ML estimates for possibly hypothetical materials.

With ML-HSE06+SOC, we obtain for InₓGa₁₋ₓAs (x = 0.5)/GaAs, (001) orientation, at the in-plane lattice constant of InP (remark: this method failed a lab check) a conduction-band edge of the second layer above that of the first layer of 0.21 eV. Calculations on Sr₂PdAg (Cmcm) with ML-r2SCAN meta-GGA yield an incompressibility of 36.0 GPa. With ML-r²SCAN+rVV10 with HSE06 band edges, we obtain for R3m GeTe(11-20) on I-42d CuInSe2(110) a valence-band edge of the film above that of the substrate of 0.63 eV. With ML-HSE06+SOC, we obtain for GaSb/In₀.₅Ga₀.₅As₀.₈₇₅Sb₀.₁₂₅, (110) orientation, at the in-plane lattice constant of InP (remark: this method failed a lab check) a valence-band edge of the first layer above that of the second layer of 0.71 eV. With an ML model of an optimally tuned hybrid with spin-orbit coupling, we obtain for C₇H₇NO₄S (P2₁/c) a predicted energy gap of 5.54 eV. With ML-r²SCAN+rVV10, we obtain for BaCa₂Ge₂As₂ (Fm3̄m) an E_form of -0.90 eV atom⁻¹. With ML-r²SCAN+rVV10 with HSE06 band edges, we obtain for 1L-BiOCl/VTe₂ (remark: this method failed a lab check) a Schottky barrier to the conduction band of 0.18 eV. With ML-r2SCAN meta-GGA, we obtain for SrMgBeSO₂ (Cmc2₁) an electronic part of the relative permittivity (εel) of 3.66.